Surrogate-model predictions

monoclinic HfO2 (P21/c), Be on Hf's site next to Sr on Hf's site
functional: ML-HSE
binding energy for EF = Ev + Eg/2 (> 0 is attractive): -0.15 eV

monoclinic hafnium zirconate (#7), C replacing Zr next to Be replacing Zr, chemically ordered alloy
functional: ML-HSE
binding energy for Be_Zr^+ + C_Zr^2+ ⇌ (Be_Zr–C_Zr)^3+ (> 0 is attractive): 1.44 eV